# Approximate values from a learned model

| formula | symmetry | case | functional | result |
|---|---|---|---|---|
| trigonal BrKO3U | P3c1 | absolute temperature 300 K | ML-r2SCAN meta-GGA | tunnelling percent of conductivity 16.4 |
| rhombohedral In12MgNb3Sb4VZn3 | R3m | - | ML-r2SCAN meta-GGA | absorption of a small sphere in water (700 to 1350 nm) 3.35 μm²/μm³ |